Estimated by a model fitted to DFT

## CuAu-type As₂GaIn, C_{Ga}-Cl_{As}, ordered alloy
surrogate hybrid DFT (HSE06) results
remark: shallow levels aren't counted
transition level above valence band (+1/0): 0.61 eV

## 3C-CSi (F4̄3m, No. 216), Ge_{Si}-Mg_{Si}
surrogate hybrid DFT (HSE06) results
binding energy (positive if they attract) (Ge_Si(0) + Mg_Si(0) → Ge_Si–Mg_Si(0)): -0.06 eV